ML estimates for materials that may not exist.

[ML-r2SCAN with spin–orbit coupling] NaSe₃SrY [No. 63]: spin-orbit-induced spin splitting in the valence band = 0.00 meV
[ML-DFT (r2SCAN)] Ga₄Ir₄Sc₃ [No. 71]: reflectivity at 550 nm = 55.1 %
[ML-r2SCAN+rVV10] C33H34BLiBr2O6 [P1]: energy offset between the first and second valence bands = 0.100 eV
[ML-r2SCAN+rVV10] Ba₃BrC₆Cd₇F₇O₁₈ [No. 63]: magnetic moment = 0.000 μ_B/atom
[ML-r2SCAN+U] Cu₄GaO₈ [No. 2]: elastic stiffness C12 = 59 GPa
[ML-DFT (r2SCAN)] Ag₄Y₅Zn [No. 123]: formation enthalpy with spin-orbit coupling = -0.36 eV per atom
[ML-DFT (r2SCAN)] Co₁₀ScZr [No. 47]: Fermi-surface rms average of v_F = 2.99 ×10⁵ m/s
[ML-r2SCAN+rVV10 shifted to the HSE06 gap] Rb2O [R-3m]: static refractive index n(0) = 1.80